Q: What does ML-r2SCAN meta-GGA give for SrBeHf$_2$N$_4$(110) in Cmcm?
A: The surface energy per unit area is 1.45 J/m2.

Q: What does ML-r2SCAN meta-GGA give for La$_4$Mg$_5$In$_{12}$Ni$_3$(021) in Cmcm?
A: The surface energy per unit area is 0.90 J/m2.

Task: estimate the ML-r2SCAN meta-GGA result for Hf$_2$ZrOs$_4$Ir$_2$Al$_2$Si(10$\bar{1}$1) in P$\bar{3}$m1.
Answer: surface energy per unit area 2.79 J/m2

Task: estimate the ML-r2SCAN meta-GGA result for ordered Mg$_{0.75}$Zn$_{0.25}$Ga(110) in C2/m.
Answer: surface energy per unit area 0.70 J/m2

Task: estimate the ML-r2SCAN+rVV10 result for HfTa$_2$C$_3$(105) in Immm.
Answer: surface energy per unit area 2.31 J/m2

Q: What does ML-r2SCAN+U give for FeCrWO$_6$(110) in I4/m?
A: The surface energy per unit area is 0.85 J/m2.

Task: estimate the ML-r2SCAN meta-GGA result for dicobalt silicide(10$\bar{1}$0) in P$\bar{3}$m1.
Answer: surface energy per unit area 2.35 J/m2

Q: What does ML-r2SCAN meta-GGA give for the (100) surface of Mg8CuAg4Sn2As2 in P1?
A: The surface energy per unit area is 0.70 J/m2.

Task: estimate the ML-r2SCAN meta-GGA result for Ag$_2$CoN$_5$(20$\bar{1}$) in C2/c.
Answer: surface energy per unit area 0.34 J/m2

Q: What does ML-r2SCAN meta-GGA give for GdCoS(001) in P4$_2$/mmc?
A: The surface energy per unit area is 0.90 J/m2.

Q: What does ML-r2SCAN+rVV10 give for indium metal(11$\bar{2}$0) in P6$_3$/mmc?
A: The surface energy per unit area is 0.54 J/m2.

Task: estimate the ML-r2SCAN meta-GGA result for LiLuCuAl(100) in F$\bar{4}$3m.
Answer: surface energy per unit area 1.42 J/m2

Q: What does ML-r2SCAN+rVV10 give for the (130) surface of La2AuSb in Cmcm?
A: The surface energy per unit area is 0.86 J/m2.

Task: estimate the ML-r2SCAN meta-GGA result for ordered GaZn$_{1.5}$Cd$_{0.5}$(010) in Pmc2$_1$.
Answer: surface energy per unit area 0.58 J/m2

Q: What does ML-r2SCAN+rVV10 give for Cs$_2$TlBi(001) in P2$_1$/m?
A: The surface energy per unit area is 0.23 J/m2.

Task: estimate the ML-GGA-PBEsol result for strontium scandate(210) in Fd$\bar{3}$m.
Answer: surface energy per unit area 1.08 J/m2

Q: What does ML-r2SCAN meta-GGA give for YNb$_3$C$_3$(0001) in P$\bar{3}$1m?
A: The surface energy per unit area is 2.03 J/m2.

Q: What does ML-r2SCAN+rVV10 give for the (100) face of Ge₂Si₂IBr in #10?
A: The surface energy per unit area is 0.17 J/m2.

Q: What does ML-r2SCAN meta-GGA give for the (211) surface of Zn4NiGa in F-43m?
A: The surface energy per unit area is 0.91 J/m2.

Q: What does ML-r2SCAN+D4 give for PaO$_2$F(01$\bar{1}$1) in P3m1?
A: The surface energy per unit area is 0.75 J/m2.

Q: What does ML-r2SCAN+rVV10 give for Pb$_7$SnTe$_8$(1$\bar{1}$1) in P$\bar{1}$?
A: The surface energy per unit area is 0.34 J/m2.

Q: What does ML-r2SCAN meta-GGA give for the (110) surface of GdTi4Fe5 in P4/m?
A: The surface energy per unit area is 1.75 J/m2.

Task: estimate the ML-r2SCAN meta-GGA result for the (310) surface of LaMn2C3 in Cmcm.
Answer: surface energy per unit area 1.36 J/m2

Task: estimate the ML-r2SCAN meta-GGA result for the (01-18) surface of HoAu3Al7 in R-3c.
Answer: surface energy per unit area 1.41 J/m2